Machine-learning estimates, not calculations

surrogate HSE06 predicts that La on Sr's site next to interstitial Cr in tetragonal SrTiO3 (space group I4/mcm) (remark: shallow levels aren't counted) has an energy of the +4/+3 transition above the valence band top of 1.48 eV.
ML-estimated HSE06 gives the Ti_B-C_i pair in cubic BN a binding energy (positive if they attract) (Ti_B(+1) + C_i(+2) → Ti_B–C_i(+3)) of -0.98 eV.
ML-r2SCAN predicts that Na_Y bound to a nearest-neighbour Y vacancy, q = -5 in YOF (rhombohedral) has an energy barrier for diffusion (excluding formation) of 2.64 eV.
surrogate HSE06 predicts that a single Al atom replacing Ga next to a single Mg atom replacing Ga in InGaZnO4 (space group P2/m) (an ordered alloy) has a complex binding energy, Al_Ga(0) + Mg_Ga(0) → Al_Ga–Mg_Ga(0) of 0.06 eV.
surrogate r2SCAN gives B_Zr with a neighbouring V_Zr in rock-salt ZrN a diffusion barrier of 3.06 eV.
ML-predicted HSE06 gives a complex of S in place of one O atom and an extra, interstitial O atom in β-Ga2O3 a binding energy of the complex formed via S_O(0) + O_i(0) → S_O–O_i(0) of 0.58 eV.
surrogate HSE06 predicts that substitutional scandium paired with substitutional vanadium in diamond cubic Si has a binding energy (positive if they attract) (Fermi level at mid-gap) of 1.09 eV.
ML-r2SCAN gives Cu_Zn–V_Zn pair in the -1 charge state in ZnO (space group P63mc) (wurtzite) a long-range migration barrier of 1.2 eV.
surrogate HSE06 predicts that a complex of B at an Al site and Li in place of one Al atom in rhombohedral LaAlO3 (remark: shallow levels aren't counted) has a transition level above valence band (+1/0) of 0.65 eV.
estimated HSE06 gives the Ca_Ga-Nb_Ga pair in wurtzite GaN a fixed-charge binding energy (q = +1) of 1.23 eV.
ML-predicted HSE06 gives Si at a site normally held by La and Al on the La sublattice side by side in hexagonal La2O3 (remark: shallow levels aren't counted) a (+1/-1) level measured from the valence band maximum of 4.65 eV.
ML-predicted HSE06 gives a complex of a missing O atom and a Li interstitial in α-quartz SiO2 a fixed-charge binding energy (q = 0) of 1.42 eV.
estimated HSE06 predicts that a N_i interstitial beside indium replacing a cerium atom in fluorite CeO2 has a defect-pair binding energy for In_Ce(-1) + N_i(-1) → In_Ce–N_i(-2) of 0.43 eV.
ML-predicted HSE06 gives As on the Zr sublattice and an interstitial Be atom side by side in monoclinic ZrO2 a binding energy (positive if they attract) (between neutral defects) of 2.84 eV.
surrogate HSE06 gives Cd at a site normally held by Hf directly beside one F atom in place of a host O atom in monoclinic HfO2 (remark: shallow levels aren't counted) an energy of the 0/-1 transition above the valence band top of 0.88 eV.
ML-r2SCAN predicts that Si-site Br with an adjacent Si vacancy in TiSi2 (C54) has an activation energy for migration of 1.04 eV.
estimated r2SCAN predicts that the +1 state of interstitial N in Sc2O3 (bixbyite) has a migration energy of 1.45 eV.
estimated r2SCAN predicts that I_int, q = -1 in bixbyite Y2O3 has a migration enthalpy of 1.48 eV.
surrogate HSE06 predicts that substitutional Cd on the Ga site in the first coordination shell of substitutional Ag on the Ga site in zinc-blende GaP has a binding energy of the neutral pair of 0.27 eV.
surrogate HSE06 gives F on the C site next to Re in place of one Si atom in 4H-SiC (remark: shallow levels aren't counted) a transition level above valence band (+2/+1) of 1.11 eV.
ML-r2SCAN predicts that Ga_Si–V_Si pair in NiSi2 (fluorite-type) has a migration enthalpy of 1.67 eV.
surrogate HSE06 gives an interstitial C atom next to interstitial F in zinc-blende ZnS (space group F-43m) (remark: shallow levels aren't counted) a transition level below conduction band (+1/0) of 1.83 eV.
ML-HSE06 gives a Ni atom at an interstitial site beside a Sn atom occupying an Al site in α-Al2O3 (space group R-3c) (remark: shallow levels aren't counted) an energy of the +3/+2 transition above the valence band top of 2.22 eV.
ML-predicted r2SCAN gives vacancy-assisted Mn on Sn sites (with V_Sn) in charge state -1 in SnO2 (space group P42/mnm) (rutile) an activation energy for migration of 3.17 eV.